LuCoO3 in Pnma, neutral O vacancy, O-rich; ML-r2SCAN+rVV10; formation energy: 4.06 eV
Zr8NiGe2Br in Amm2; ML-r2SCAN; shear modulus: 63 GPa
Au₄Al in Imma; ML-r2SCAN; plasma frequency: 6.45 eV
monolayer molybdenum ditelluride in contact with nickel monoaluminide (110); ML-r2SCAN+rVV10; work of separation without relaxation: 0.78 J m⁻²